La4Tl3RuO12 (space group P-1) | ML-r2SCAN+U | effective mass of a hole (m*$_{h}$): 4.1 m0
Zr$_{4}$TeS$_{11}$ (space group #6) | ML-r2SCAN+rVV10 | effective mass of a hole (m*$_{h}$): 0.80 m0
Tl$_{3}$H$_{2}$Se$_{3}$F (space group #4) | ML-r2SCAN+rVV10 | effective mass of a hole (m*$_{h}$): 0.72 m0
BiLaGeO5 (space group Pbca) | ML-DFT (r2SCAN) | effective mass of a hole (m*$_{h}$): 6.1 m0
LiRhMgF$_{6}$ (space group #86) | ML-DFT (r2SCAN) | effective mass of a hole (m*$_{h}$): 20.0 m0
Ba2HgSbP (space group Cmc21) | ML-r2SCAN+rVV10 | effective mass of a hole (m*$_{h}$): 0.34 m0
C$_{6}$H$_{9}$N$_{5}$Pd (space group #2) | ML-r2SCAN+rVV10 | effective mass of a hole (m*$_{h}$): 4.7 m0
CsSbS2 (space group P21/c) | ML-r2SCAN+rVV10 | effective mass of a hole (m*$_{h}$): 2.14 m0